ML estimates.

Tb3Bi6Te8S4I3 in P4/mmm by ML-r²SCAN => electronic dielectric constant 13